ML estimates for real and hypothetical materials (not first-principles results).

According to ML-r2SCAN+rVV10, Sb21Te3P4Se3 (#164) has a bulk modulus of 35.8 GPa. At the ML model of a dielectric-dependent hybrid+SOC level, the β-Al0.25In0.25Ga1.5O3/β-Al1.25In0.5Ga0.25O3 interface on β-Al0.25Ga1.75O3(010) (remark: this method failed a lab check) shows an electron barrier from the first layer into the second of 0.39 eV. At the ML-r2SCAN level, Hf3Ru4Ga (#166) shows a bulk modulus of 212 GPa. At the ML-r2SCAN level, amorphous SiO2/HfO2 with an oxide layer of 75% Ag and 25% Ga (remark: a learned potential made the glass; this method failed a lab check; the HfO2 is largely crystalline) shows a threshold shift of -0.795 V. At the ML-r2SCAN+rVV10 level, Ga15PdRh2 (#147) shows a formation energy of -0.23 eV per atom. According to ML-HSE06, ZnBeS2 (#8) has a predicted band gap of 4.15 eV. At the ML-r2SCAN level, Zn3GeO (#63) shows a phonon-limited resistivity at 300 K of 41.7 μΩ cm. At the ML-GW (G₀W₀@r2SCAN) level, Li6VBr8 (#225) shows a predicted band gap of 4.93 eV.